# ML estimates for real and hypothetical materials (not simulated directly)

We ran ML-r²SCAN+rVV10 on S$_{0.46}$Nb$_{0.3}$Ge$_{0.24}$ glass (remark: a learned potential made the glass) and found that its density is 4.71 g/cm³.
When Zr$_{0.47}$Zn$_{0.36}$Sn$_{0.17}$O$_{1.64}$ glass is calculated with ML-r²SCAN+rVV10 (remark: a learned potential made the glass), the density is 5.75 g/cm³.
When silicon magnesium oxynitride glass (Si$_{0.55}$Mg$_{0.45}$O$_{0.65}$N$_{0.6}$) is calculated with ML-r²SCAN+rVV10 (remark: a learned potential made the glass), the density is 2.88 g/cm³.
When AlScLaO$_{x}$ glass (Al:Sc:La = 60:21:19) is calculated with ML-r²SCAN+rVV10 (remark: a learned potential made the glass), the density is 4.06 g/cm³.